Estimated by a model fitted to DFT

## θ-Al2O3 (C2/m), Hf on Al's site next to K on Al's site
estimated HSE06 results
remark: shallow levels aren't counted
charge-state transition level (0/+1) under the CBM: 5.24 eV

## monoclinic ZrO2 (#14), C at the O position complexed with P at the Zr position
ML-estimated HSE06 results
remark: shallow levels aren't counted
charge-state transition level (+5/+7) under the CBM: 3.43 eV

## beta-Ga2O3, Mg at the Ga position complexed with P at the Ga position
estimated HSE06 results
remark: shallow levels aren't counted
charge-state transition level (-1/+1) under the CBM: 0.11 eV

## ZnO, H interstitial complexed with the Zn self-interstitial
ML-estimated HSE06 results
remark: shallow levels aren't counted
charge-state transition level (+1/+3) under the CBM: 0.32 eV

## 3C-SiC (F-43m), Sb on C's site next to Se on Si's site
ML-estimated HSE06 results
remark: shallow levels aren't counted
charge-state transition level (+1/+2) under the CBM: 0.53 eV

## cubic BAs (F-43m), S on As's site next to interstitial Na
surrogate HSE06 results
remark: shallow levels aren't counted
charge-state transition level (0/+2) under the CBM: 0.8 eV

## Si, Ag at a substitutional site complexed with Ag at a substitutional site
estimated HSE06 results
remark: shallow levels aren't counted
charge-state transition level (-2/-1) under the CBM: 0.09 eV

## α-quartz SiO2, As at the Si position complexed with P at the O position
ML-predicted HSE06 results
remark: shallow levels aren't counted
charge-state transition level (+1/+2) under the CBM: 6.21 eV